formula & space group & functional & electronic permittivity \\
\hline
Mn$_3$CuO$_{10}$ & P-1, no. 2 & ML-r2SCAN+U+rVV10 and HSE06 & 5.7 \\